Properties predicted by machine learning for real and hypothetical materials (not calculations).

Q: What does ML-PBEsol+U give for Hg$_2$Cd$_2$SO$_6$ [Fd-3m, no. 227]?
A: The total infrared intensity is 7154 km/mol.

Task: estimate the ML-r²SCAN+rVV10 and r²SCAN result for SbSBr [Pnma].
Answer: total infrared intensity 1300 km/mol

Task: estimate the ML-DFT (r2SCAN) result for BaZnZr$_2$N$_4$ [Cmcm, no. 63].
Answer: total infrared intensity 16113 km/mol

Task: estimate the ML-DFT (r2SCAN) result for Ba4GeP4 [P42/nmc].
Answer: total infrared intensity 4717 km/mol

Q: What does ML-r²SCAN+U and PBEsol+U give for CrSbO2F2 [C2/c]?
A: The total infrared intensity is 4364 km/mol.

Task: estimate the ML-DFT (r2SCAN) result for BaTaPO$_6$ [P3, no. 143].
Answer: total infrared intensity 8383 km/mol

Task: estimate the ML-r²SCAN+U and HSE06 result for CaGe$_4$O$_8$ [P-1, no. 2].
Answer: total infrared intensity 10028 km/mol

Task: estimate the ML-r²SCAN+U and HSE06 result for Pb$_6$MnIn(BO$_3$)$_6$ [P-1, no. 2].
Answer: total infrared intensity 28560 km/mol

Task: estimate the ML-r²SCAN+rVV10 and r²SCAN result for PbF$_4$ [I4/mmm, no. 139].
Answer: total infrared intensity 1152 km/mol

Q: What does ML-r²SCAN+U and HSE06 give for SrPr$_2$NiO$_5$ [Immm, no. 71]?
A: The total infrared intensity is 7010 km/mol.

Task: estimate the ML-DFT (r2SCAN) result for Sr2CaUO6 [P21/c].
Answer: total infrared intensity 7822 km/mol

Q: What does ML-r²SCAN+rVV10 and HSE06 give for Na2MnS2 [Ibam]?
A: The total infrared intensity is 1101 km/mol.

Task: estimate the ML-DFT (r2SCAN) result for Sr$_4$N$_2$S [Cmcm, no. 63].
Answer: total infrared intensity 5898 km/mol

Q: What does ML-DFT (r2SCAN) give for Zn$_2$V$_2$Se$_7$ [P-1, no. 2]?
A: The total infrared intensity is 1929 km/mol.

Task: estimate the ML-r²SCAN+rVV10 and r²SCAN result for MgInAlSe$_4$ [I-4, no. 82].
Answer: total infrared intensity 1856 km/mol

Q: What does ML-r²SCAN+rVV10 and r²SCAN give for In$_2$TeCl$_4$ [P4/mmm, no. 123]?
A: The total infrared intensity is 1225 km/mol.